Surrogate-model predictions

{"compound": "Y3Al5O12", "space_group": "Ia-3d", "system": "As migration by the interstitial mechanism, garnet, charge -1", "method": "surrogate HSE", "migration barrier [eV]": 0.96}
{"compound": "4H-silicon carbide", "system": "vacancy-assisted diffusion of substitutional As on C sites, triply positive", "method": "ML-predicted r²SCAN", "migration barrier [eV]": 4.77}
{"compound": "InP (indium phosphide)", "system": "vacancy-assisted diffusion of substitutional I on P sites, singly positive", "method": "surrogate HSE", "migration barrier [eV]": 2.56}
{"compound": "AlN (aluminum nitride)", "system": "Ruᵢ diffusion, net charge 0", "method": "estimated r²SCAN", "migration barrier [eV]": 1.45}
{"compound": "zinc blende boron nitride", "system": "Kᵢ diffusion, singly positive", "method": "surrogate HSE", "migration barrier [eV]": 1.79}
{"compound": "corundum alumina", "system": "Geᵢ diffusion, doubly negative", "method": "ML-predicted HSE", "migration barrier [eV]": 1.73}
{"compound": "CdTe (cadmium telluride)", "system": "vacancy-assisted diffusion of substitutional Se on Te sites, net charge 0", "method": "ML-predicted r²SCAN", "migration barrier [eV]": 1.72}
{"compound": "TaN", "space_group": "P-6m2", "system": "Sn migration by the vacancy mechanism, WC-type, on N's site, paired with a vacancy of N", "method": "ML-r²SCAN", "migration barrier [eV]": 5.44}